Neural-network predictions:

FrIF4 (Fdd2) / ML-r²SCAN shifted to the HSE06 gap / direct-transition absorption coefficient α(589 nm) 0.0 per μm
Sn2TiVO6 (I4mm, No. 107) / ML-r²SCAN+U shifted to the HSE06 gap / direct-transition absorption coefficient α(589 nm) 0.0 per μm
C4H8N2O3 (P21/c, No. 14) / ML-r²SCAN+rVV10 shifted to the HSE06 gap / direct-transition absorption coefficient α(589 nm) 0.0 per μm
Pt2SeO3 (C2/m, No. 12) / ML-r²SCAN+rVV10 shifted to the HSE06 gap / direct-transition absorption coefficient α(589 nm) 0.2 per μm
K2BeSbH (P21/m) / ML-r²SCAN+rVV10 shifted to the HSE06 gap / direct-transition absorption coefficient α(589 nm) 0.0 per μm
Ca3In2As2P2 (P42/mnm, No. 136) / ML-r²SCAN+rVV10 shifted to the HSE06 gap / direct-transition absorption coefficient α(589 nm) 5.5 per μm
TiSnF6 (Pccm) / ML-r²SCAN shifted to the HSE06 gap / direct-transition absorption coefficient α(589 nm) 0.0 per μm
Ba8CdPbS10 (Pmm2) / ML-r²SCAN+rVV10 shifted to the HSE06 gap / direct-transition absorption coefficient α(589 nm) 0.0 per μm
Li4IrTcO6 (C2, No. 5) / ML-r²SCAN shifted to the HSE06 gap / direct-transition absorption coefficient α(589 nm) 3.3 per μm
K2ZrMn2Br6F6 (Amm2) / ML-r²SCAN+U+rVV10 shifted to the HSE06 gap / direct-transition absorption coefficient α(589 nm) 1.4 per μm
Sb12H9Cl2AgB3S (Cc, No. 9) / ML-r²SCAN+rVV10 shifted to the HSE06 gap / direct-transition absorption coefficient α(589 nm) 13.0 per μm
RbGdGa6GeTe14 (P4/nbm, No. 125) / ML-r²SCAN+rVV10 shifted to the HSE06 gap / direct-transition absorption coefficient α(589 nm) 13.0 per μm